A fitted model's guesses for possibly hypothetical materials (not simulated directly).

| Compound | Symmetry | Theory | Remark | Result |
|---|---|---|---|---|
| NbIr–4H-SiC(000$\bar{1}$) interface | - | ML-r2SCAN with HSE06 band edges | this method failed a lab check | Schottky barrier height for electrons 1.07 eV |
| Pb(SHfN)$_{2}$ | C2/c | ML-r2SCAN+rVV10 | - | modulus of rigidity 47.8 GPa |